formula & space group & system & functional & remark & transition level below conduction band (+1/0) [eV] \\
\hline
NdY3Sn3W3S18 & No. 1 & W monovacancy & ML-HSE06 & further charges may be stable; 4f levels left out & 1.1 \\
HgIn4P4S & R3m & interstitial H & ML-r2SCAN+rVV10 with HSE06 band edges & further charges may be stable & 0.0 \\
Be2Te2As3P & No. 5 & As monovacancy & ML-HSE06 & further charges may be stable & 0.8 \\
ZnGa4As4S & No. 160 & O substitutional on As & ML-r2SCAN with HSE06 band edges & further charges may be stable & 0.2 \\
BS (boron monosulfide) & No. 166 & Br substitutional on S & ML-HSE06 & further charges may be stable & 1.1 \\
Zr3Na2Se8 & No. 12 & H interstitial defect & ML-HSE06 & further charges may be stable & 0.1 \\
Al2GeO4F2 & No. 62 & Se substitutional on F & ML-r2SCAN with HSE06 band edges & further charges may be stable & 3.9 \\
CdGeP2 (cadmium germanium phosphide) & No. 122 & Ge-on-Cd antisite & ML-r2SCAN with HSE06 band edges & further charges may be stable & 0.6 \\
Cu2CdSnSe2S2 & No. 42 & Mg substitutional on Cu & ML-r2SCAN with HSE06 band edges & further charges may be stable & 0.0 \\
GaVO4 (gallium vanadate) & No. 2 & C substitutional on O & ML-HSE06 & further charges may be stable & 1.7 \\
AgNaZnSiTe4 & I-4 & Mg on Na's site & ML-r2SCAN+rVV10 with HSE06 band edges & further charges may be stable & 0.1 \\
BaZn(BO3)F & No. 174 & Cl substitutional on O & ML-DD-RSH-CAM & further charges may be stable & 1.3 \\
NaSmP2S6 & P21/c & interstitial Sm & ML-DD-RSH-CAM & further charges may be stable; 4f levels left out & 1.2 \\
chalcopyrite silver indium telluride & - & native Ag interstitial & ML-DD-RSH-CAM & further charges may be stable & 0.0 \\
Dy2ZnS4 & Pnma & Al on Zn's site & ML-r2SCAN with HSE06 band edges & further charges may be stable; 4f levels left out & 0.1 \\
K2Cr2NpS6 & No. 14 & Cl substitutional on S & ML-r2SCAN+rVV10 with HSE06 band edges & further charges may be stable & 0.6 \\
Ag2ScInO4 & No. 164 & Sn substitutional on In & ML-HSE06 & further charges may be stable & 0.0 \\
Al2AsS2 & C2/m & Br on S's site & ML-DD-RSH-CAM & further charges may be stable & 0.2 \\
CdIn2SnP4 & I-42m & Sn on In's site & ML-HSE06 & further charges may be stable & 0.0 \\
Bi2As2W3O16 & No. 33 & H interstitial defect & ML-DD-RSH-CAM & further charges may be stable & 1.2 \\
Zn2BeO3 & No. 44 & Al substitutional on Be & ML-HSE06 & further charges may be stable & 0.0 \\
InP (indium phosphide) & No. 186 & In-on-P antisite & ML-HSE06 & further charges may be stable & 0.9 \\
SrTe (strontium telluride) & No. 225 & F substitutional on Te & ML-r2SCAN+rVV10 with HSE06 band edges & further charges may be stable & 0.1 \\
Ba5Ge2N6 & No. 19 & native Ge interstitial & ML-HSE06 & further charges may be stable & 0.7 \\